Estimates for ideal, clean interfaces

Within ML-r2SCAN+rVV10, Pm-3m CoGa(110) on Im-3m Ir3Ge7(110) is found to have a work of separation of 2.77 J/m².

Within ML-r2SCAN+rVV10, orthorhombic Sr<sub>3</sub>Sn<sub>2</sub>O<sub>7</sub>(100)/trigonal CaZn<sub>2</sub>As<sub>2</sub>(10-11) is found to have a work of separation of 0.87 J/m².

Within ML-r2SCAN+rVV10, R-3c Ni3C(10-14) on Pa-3 PdSb2(100) is found to have a work of separation of 2.8 J/m².

hexagonal Ta<sub>5</sub>N<sub>6</sub>(10-10)/tetragonal Zr<sub>3</sub>GeO<sub>8</sub>(001) was studied in ML-r2SCAN+rVV10 (remark: this method failed a lab check: work of separation), where its work of separation equals 2.78 J/m².

Within ML-r2SCAN+rVV10, trigonal HfTe<sub>2</sub>(0001)/monoclinic TaAs<sub>2</sub>(10-1) is found to have a work of separation of 0.33 J/m².

Within ML-r2SCAN+rVV10, P4/mbm Nb3B2(110) on Fm-3m NiSi2(111) is found to have a work of separation of 3.69 J/m².

Within ML-r2SCAN+rVV10, Ca(001)/α-silicon nitride-structured Si<sub>3</sub>N<sub>4</sub>(10−10) (remark: this method failed its lab check) is found to have a work of separation of 2.82 J/m².

Fm-3m Au(110) on P42/nmc ZrO2(100) was studied in ML-r2SCAN+rVV10 (remark: this method failed a lab check: work of separation), where its work of separation equals 1.01 J/m².

cubic YZn(100)/cubic GaAs(110) was studied in ML-r2SCAN+rVV10 (remark: this method failed a lab check: work of separation), where its work of separation equals 2.19 J/m².

Within ML-r2SCAN+rVV10, P6/mmm FeSn(10-10) on Fd-3m LaRu2(111) is found to have a work of separation of 2.57 J/m².

cubic TiC(100)/tetragonal MgSiAs<sub>2</sub>(101) was studied in ML-r2SCAN+rVV10 (remark: this method failed a lab check: work of separation), where its work of separation equals 0.98 J/m².

hexagonal GaS(0001)/cubic CdTe(111)B was studied in ML-r2SCAN+rVV10, where its work of separation equals 0.22 J/m².